Values estimated by a neural network.

Calculations on SiB$_{4}$O$_{8}$ (Pmn2$_{1}$) with ML-DFT-r2SCAN yield an isotropic average of the lattice thermal conductivity tensor at 300 K without isotopic disorder (phonon Boltzmann equation, r2SCAN meta-GGA) of 52 W m-1 K-1.
With ML-r²SCAN+U, we obtain for ZnTeWO$_{6}$ (C2/c) (at 300 K) an isotope-pure lattice thermal conductivity (LTC) of 2.2 W m-1 K-1.
Calculations on ZnSnAsP (Aem2) (temperature: 300) with ML-r²SCAN+rVV10 yield an isotropic average of the lattice thermal conductivity tensor at 300 K without isotopic disorder (phonon Boltzmann equation, r2SCAN meta-GGA) of 26 W m-1 K-1.
Calculations on NaY2PaS6 (R3) (temperature: 300) with ML-r²SCAN+rVV10 yield an isotropic average of the lattice thermal conductivity tensor at 300 K without isotopic disorder (phonon Boltzmann equation, r2SCAN meta-GGA) of 2.8 W m-1 K-1.
Calculations on USe2O7 (P-1) with ML-DFT-r2SCAN yield an isotropic average of the lattice thermal conductivity tensor at 300 K without isotopic disorder (phonon Boltzmann equation, r2SCAN meta-GGA) of 1.3 W m-1 K-1.
With ML-DFT-r2SCAN, we obtain for titanium disulphide (TiS$_{2}$) (C2/c) an isotropic average of the lattice thermal conductivity tensor at 300 K without isotopic disorder (phonon Boltzmann equation, r2SCAN meta-GGA) of 6 W m-1 K-1.
Calculations on CsKYTlZnTe$_{4}$ (Cmcm) with ML-r²SCAN+rVV10 yield an isotropic average of the lattice thermal conductivity tensor at 300 K without isotopic disorder (phonon Boltzmann equation, r2SCAN meta-GGA) of 0.6 W m-1 K-1.
Calculations on LiSrYS3 (C2/m) (at 300 K) with ML-r²SCAN+rVV10 yield an isotope-pure lattice thermal conductivity (LTC) of 3 W m-1 K-1.
Calculations on K$_{3}$OsH$_{7}$ (Fmm2) (temperature: 300) with ML-r²SCAN+rVV10 yield an isotropic average of the lattice thermal conductivity tensor at 300 K without isotopic disorder (phonon Boltzmann equation, r2SCAN meta-GGA) of 2.1 W m-1 K-1.
With ML-r²SCAN+rVV10, we obtain for MgZn4S5 (Cmc21) (at 300 K) an isotope-pure lattice thermal conductivity (LTC) of 18 W m-1 K-1.
Calculations on LiZn2GaSe4 (I-42m) (temperature: 300) with ML-r²SCAN+rVV10 yield an isotropic average of the lattice thermal conductivity tensor at 300 K without isotopic disorder (phonon Boltzmann equation, r2SCAN meta-GGA) of 12 W m-1 K-1.
Calculations on WMo$_{3}$Se$_{8}$ (P2$_{1}$) (at 300 K) with ML-DFT-r2SCAN yield an isotope-pure lattice thermal conductivity (LTC) of 25 W m-1 K-1.
Calculations on BeZn2SnN2Se2 (P-4m2) (temperature: 300) with ML-DFT-r2SCAN yield an isotropic average of the lattice thermal conductivity tensor at 300 K without isotopic disorder (phonon Boltzmann equation, r2SCAN meta-GGA) of 21 W m-1 K-1.
Calculations on K$_{10}$Ba$_{5}$Be$_{4}$Zn$_{6}$S$_{20}$ (Pmc2$_{1}$) with ML-r²SCAN+rVV10 yield an isotropic average of the lattice thermal conductivity tensor at 300 K without isotopic disorder (phonon Boltzmann equation, r2SCAN meta-GGA) of 0.9 W m-1 K-1.
Calculations on Al$_{3}$Te$_{3}$F (Pnma) (at 300 K) with ML-r²SCAN+rVV10 yield an isotope-pure lattice thermal conductivity (LTC) of 4 W m-1 K-1.
With ML-DFT-r2SCAN, we obtain for La$_{3}$LuO$_{6}$ (R$\bar{3}$) (at 300 K) an isotope-pure lattice thermal conductivity (LTC) of 7 W m-1 K-1.